A fitted model's guesses (not calculations).

Task: estimate the ML model of a dielectric-dependent hybrid with spin–orbit coupling result for the Ba0.5Pb0.5HfO3/SrZr0.5Sn0.5O3 interface, pseudomorphic on SrZrO3(001) (remark: this method failed a lab check).
Answer: hole barrier from Ba0.5Pb0.5HfO3 into SrZr0.5Sn0.5O3 1.01 eV

Q: What does an ML model of a dielectric-dependent hybrid with spin–orbit coupling give for the Ba0.5Sr0.5TiO3/BiGaO3 interface, pseudomorphic on NdGaO3(001) (remark: this method failed a lab check)?
A: The hole barrier from Ba0.5Sr0.5TiO3 into BiGaO3 is -0.72 eV.

Task: estimate the ML model of a dielectric-dependent hybrid with spin–orbit coupling result for the LaInO3/SrZrO3 interface, pseudomorphic on LaYO3(001) (remark: this method failed a lab check).
Answer: hole barrier from LaInO3 into SrZrO3 0.58 eV

Task: estimate the ML model of a dielectric-dependent hybrid with spin–orbit coupling result for the YInO3/SrZr0.75Hf0.25O3 interface, pseudomorphic on YScO3(001) (remark: this method failed a lab check).
Answer: hole barrier from YInO3 into SrZr0.75Hf0.25O3 0.74 eV

Task: estimate the ML model of a dielectric-dependent hybrid with spin–orbit coupling result for the SrTiO3/K0.5Ag0.5NbO3 interface, pseudomorphic on NaNbO3(001) (remark: this method failed a lab check).
Answer: hole barrier from SrTiO3 into K0.5Ag0.5NbO3 -0.37 eV

Q: What does an ML model of a dielectric-dependent hybrid with spin–orbit coupling give for β-Al0.25In0.25Ga1.5O3/β-AlIn0.25Ga0.75O3 on β-Al0.25Ga1.75O3(010) (remark: this method failed a lab check)?
A: The hole barrier from β-Al0.25In0.25Ga1.5O3 into β-AlIn0.25Ga0.75O3 is 0.10 eV.

Q: What does an ML model of a dielectric-dependent hybrid with spin–orbit coupling give for the β-Al1.5In0.25Ga0.25O3/β-AlGaO3 interface, pseudomorphic on β-Ga2O3(−201) (remark: this method failed a lab check)?
A: The hole barrier from β-Al1.5In0.25Ga0.25O3 into β-AlGaO3 is 0.01 eV.

Task: estimate the ML model of a dielectric-dependent hybrid with spin–orbit coupling result for the β-Al0.25In0.25Ga1.5O3/β-(Al0.25Ga0.75)2O3 interface, pseudomorphic on β-Al0.25In0.5Ga1.25O3(010) (remark: this method failed a lab check).
Answer: hole barrier from β-Al0.25In0.25Ga1.5O3 into β-Al0.5Ga1.5O3 -0.08 eV